Machine-learning estimates, not calculations

We ran ML-estimated r2SCAN+rVV10 on cubic CoAl(100)/rock-salt HoS(100) and found that its work of separation is 3.08 J/m².

When P213 RhSi(100) on P4/mcc NbTe4(100) is calculated with ML-estimated r2SCAN+rVV10, the work of separation is 0.99 J/m².